Sr8LiZr4Ag7S20 (C2/m, monoclinic) by ML-r2SCAN meta-GGA → electron band mass 0.79 mₑ